Estimates, from a fitted model

compound | ML-estimated elastic constant C33 [GPa]
Gd₆BSb₃O₁₀ | 161
ZrCuO3 | 206
GeB₂Mo₅ | 397
AlSi | 145
Ti0.8Y0.2B1.97 | 417
HLiSO₄ | 57
Ca₄.₄Al₀.₆Ge₃ | 85
NaGaS₂ | 40.3
Al0.9Y0.1N | 312
Si₃P₄ (P6₃/m) | 118
Cs₃NaCr₂O₈ | 52
WLa2 | 94
Sr₃I₃BrF₆ | 60
calcium disulphide | 108
Sr(HO)₂ | 35.5
LaVS₄ | 87
MgRu₀.₃Fe₀.₇O₃ | 257
ScBr5O14 | 45.9
Zn₀.₄Mg₀.₆F₂ | 173
In0.64Sc0.36N | 225
YVS₄ | 101
NaNiBr₃ | 36.7
Cr₂CoTi | 283
stannous carbonate | 34.5